Estimates, from a fitted model

ML-estimated elastic constant C12 [gigapascals]:
Zr$_{0.5}$Y$_{0.5}$S$_{1.909}$: 41.4
Ti$_{2}$S$_{3}$ (titanium(III) sulfide): 38.4
Sb0.64Na0.36: 17.3
Dy$_{5}$Ga$_{3}$La$_{3}$: 33.8
Ca$_{3}$Cl$_{8}$Li$_{2}$: 15.0
Cl$_{6}$FK$_{2}$Sb: 9.3
CdF$_{3}$Na: 39.3
Nb$_{2}$S$_{3}$: 48.5